According to ML-DFT-r2SCAN, HgCd4Al2Se8 [Cc] has an electronic dielectric permittivity εel (r2SCAN meta-GGA) of 6.36.
At the ML-DFT-HSE06 level, La6BO6As3 [Cmcm] shows an electronic part of the relative permittivity (εel) of 6.92.
According to ML-DFT-HSE06, Sc2In2IrWO12 [P2/m] has an electronic part of the relative permittivity (εel) of 5.97.
At the ML-DFT-HSE06 level, MgAl2ZrN4 [Pc] shows an electronic part of the relative permittivity (εel) of 4.81.
According to ML-DFT-HSE06, Ag2MgO4 [I41/amd] has an electronic part of the relative permittivity (εel) of 5.22.
At the ML-DFT-HSE06 level, PbDy2Te4 [P2/m] shows an electronic part of the relative permittivity (εel) of 9.1.
According to ML-DFT-r2SCAN, SrScS2F [P4/mmm] has an electronic part of the relative permittivity (εel) of 5.25.
At the ML-DFT-r2SCAN level, ZnIn2SnP4 [I-4] shows an electronic part of the relative permittivity (εel) of 10.2.
At the ML-r2SCAN and r2SCAN+rVV10 level, HgAlSbTe [R3m] shows an electronic part of the relative permittivity (εel) of 11.8.
At the ML-DFT-HSE06 level, K2Al3Te6Se3 [Pn-3] shows an electronic part of the relative permittivity (εel) of 6.21.
At the ML-DFT-r2SCAN level, CsLaTe2 [R-3m] shows an electronic dielectric permittivity εel (r2SCAN meta-GGA) of 5.54.
According to ML-DFT-r2SCAN, LiCaLuMgS4 [P2/m] has an electronic part of the relative permittivity (εel) of 5.11.
At the ML-DFT-HSE06 level, C2H14F2Mn2N2O10Se2 [P-1] shows an electronic part of the relative permittivity (εel) of 2.54.
At the ML-DFT-r2SCAN level, In5AgTe4Se2S6 [P1] shows an electronic dielectric permittivity εel (r2SCAN meta-GGA) of 8.4.
According to ML-DFT-HSE06, Na2Ba3Cu2Sb2S10 [C2/m] has an electronic part of the relative permittivity (εel) of 5.51.
At the ML-DFT-HSE06 level, Sr4GeSb2Te8 [C2/c] shows an electronic part of the relative permittivity (εel) of 11.6.
At the ML-r2SCAN and r2SCAN+rVV10 level, Tl6I5Cl [C2/m] shows an electronic part of the relative permittivity (εel) of 5.34.
According to ML-r2SCAN and r2SCAN+rVV10, W3MnSe4S4 [P-6m2] has an electronic part of the relative permittivity (εel) of 13.2.
At the ML-DFT-r2SCAN level, Ca2MoO4 [Pbam] shows an electronic part of the relative permittivity (εel) of 4.70.
According to ML-DFT-r2SCAN, ordered Mg0.5Cd0.5Al4Sb4S [P21] has an electronic part of the relative permittivity (εel) of 8.9.
At the ML-r2SCAN and r2SCAN+rVV10 level, IrSbSe [P21/c] shows an electronic part of the relative permittivity (εel) of 16.0.
At the ML-DFT-r2SCAN level, Ca2SnO4 [Imma] shows an electronic part of the relative permittivity (εel) of 3.38.
According to ML-r2SCAN+U and HSE06, Ba3CoRhO6 [C2/c] has an electronic part of the relative permittivity (εel) of 4.77.
According to ML-r2SCANh, CaRu2O5 [P42/mnm] has an electronic part of the relative permittivity (εel) of 8.3.